Estimated by a model fitted to DFT

Task: estimate the surrogate HSE result for a sodium interstitial defect complexed with a lithium interstitial defect in theta-aluminium oxide.
Answer: binding energy (positive if they attract) (Fermi level at the valence band's top) -0.37 eV

Task: estimate the ML-HSE result for sulfur substituting for oxygen complexed with aluminum substituting for indium in bixbyite indium sesquioxide.
Answer: binding energy (positive if they attract) (between neutral defects) 0.32 eV

Task: estimate the ML-estimated HSE result for a vanadium interstitial defect complexed with a vacancy on the boron sublattice in BN (boron nitride) (F-43m, cubic).
Answer: binding energy (positive if they attract) (between neutral defects) 9.51 eV

Task: estimate the estimated HSE result for fluorine substituting for oxygen complexed with carbon substituting for oxygen in B4 zinc monoxide.
Answer: binding energy (positive if they attract) (Fermi level at the conduction band's bottom) 0.63 eV

Task: estimate the surrogate HSE result for a beryllium interstitial defect complexed with a vacancy on the gallium sublattice in wurtzite gallium mononitride.
Answer: binding energy (positive if they attract) (v_Ga(-3) + Be_i(+2) → v_Ga–Be_i(-1)) 5.42 eV

Q: What does ML-predicted HSE give for Mg on Si's site next to interstitial C in diamond cubic Si (Fd-3m)?
A: The binding energy (positive if they attract) (between neutral defects) is 2.05 eV.

Task: estimate the surrogate HSE result for a carbon interstitial defect complexed with beryllium substituting for hafnium in zircon-type hafnium(IV) silicate.
Answer: binding energy (positive if they attract) (Be_Hf(-2) + C_i(+4) → Be_Hf–C_i(+2)) 5.51 eV

Q: What does ML-predicted HSE give for manganese substituting for indium complexed with hafnium substituting for indium in InGaZnO4 (indium gallium zinc oxide) (P2/m, monoclinic) (alloy with ordered site occupancy)?
A: The binding energy (positive if they attract) (Hf_In(+1) + Mn_In(+1) → Hf_In–Mn_In(+2)) is -0.15 eV.

Task: estimate the estimated HSE result for molybdenum substituting for gallium complexed with molybdenum substituting for gallium in β-gallia.
Answer: binding energy (positive if they attract) (Fermi level at mid-gap) -0.3 eV

Q: What does surrogate HSE give for a sodium interstitial defect complexed with tin substituting for silicon in β-carborundum?
A: The binding energy (positive if they attract) (between neutral defects) is 0.13 eV.

Task: estimate the ML-estimated HSE result for a sodium interstitial defect complexed with magnesium substituting for zirconium in m-zirconium oxide.
Answer: binding energy (positive if they attract) (Mg_Zr(-2) + Na_i(+1) → Mg_Zr–Na_i(-1)) 1.07 eV

Q: What does ML-estimated HSE give for tin substituting for silicon complexed with gold substituting for germanium in zinc-blende SiGe (alloy with ordered site occupancy)?
A: The binding energy (positive if they attract) (between neutral defects) is 0.33 eV.

Task: estimate the ML-predicted HSE result for a manganese interstitial defect complexed with a chlorine interstitial defect in cubic diamond (carbon).
Answer: binding energy (positive if they attract) (Cl_i(0) + Mn_i(+1) → Cl_i–Mn_i(+1)) 2.46 eV

Task: estimate the ML-predicted HSE result for C on O's site next to interstitial Cr in monoclinic HfO2 (P21/c).
Answer: binding energy (positive if they attract) (Fermi level at mid-gap) 2.25 eV

Task: estimate the ML-estimated HSE result for a vacancy on the oxygen sublattice complexed with tungsten substituting for beryllium in bromellite (beryllium monoxide).
Answer: binding energy (positive if they attract) (W_Be(0) + v_O(0) → W_Be–v_O(0)) 3.24 eV

Q: What does estimated HSE give for magnesium substituting for zirconium complexed with lanthanum substituting for zirconium in HfZrO4 (hafnium zirconate) (Pc, monoclinic) (alloy with ordered site occupancy)?
A: The binding energy (positive if they attract) (La_Zr(+1) + Mg_Zr(+1) → La_Zr–Mg_Zr(+2)) is 0.99 eV.

Q: What does surrogate HSE give for a vacancy on the oxygen sublattice complexed with iron substituting for yttrium in C-type yttrium(III) oxide?
A: The binding energy (positive if they attract) (Fe_Y(0) + v_O(+2) → Fe_Y–v_O(+2)) is 0.7 eV.

Q: What does ML-estimated HSE give for lithium substituting for gallium complexed with indium substituting for gallium in zinc-blende gallium monoarsenide?
A: The binding energy (positive if they attract) (In_Ga(0) + Li_Ga(-2) → In_Ga–Li_Ga(-2)) is -0.02 eV.

Task: estimate the ML-estimated HSE result for a beryllium interstitial defect complexed with phosphorus substituting for magnesium in MgO (magnesium monoxide) (Fm-3m, cubic).
Answer: binding energy (positive if they attract) (P_Mg(+1) + Be_i(+2) → P_Mg–Be_i(+3)) 0.19 eV

Q: What does ML-predicted HSE give for gallium substituting for strontium complexed with aluminum substituting for strontium in tetragonal strontium titanium oxide (I4/mcm, tetragonal)?
A: The binding energy (positive if they attract) (Al_Sr(+1) + Ga_Sr(+1) → Al_Sr–Ga_Sr(+2)) is 0.12 eV.

Q: What does ML-estimated HSE give for Y on Si's site next to interstitial Na in alpha-quartz SiO2 (P3221)?
A: The binding energy (positive if they attract) (Fermi level at the valence band's top) is -0.13 eV.

Q: What does surrogate HSE give for zirconium substituting for gallium complexed with fluorine substituting for phosphorus in zinc-blende gallium monophosphide (F-43m, cubic)?
A: The binding energy (positive if they attract) (between neutral defects) is 1.34 eV.

Q: What does estimated HSE give for a vacancy on the nitrogen sublattice complexed with lanthanum substituting for silicon in beta-trisilicon tetranitride?
A: The binding energy (positive if they attract) (Fermi level at mid-gap) is 3.31 eV.

Q: What does ML-estimated HSE give for Fe on La's site next to Ga on La's site in hexagonal La2O3 (P-3m1)?
A: The binding energy (positive if they attract) (Fe_La(-3) + Ga_La(-2) → Fe_La–Ga_La(-5)) is -0.19 eV.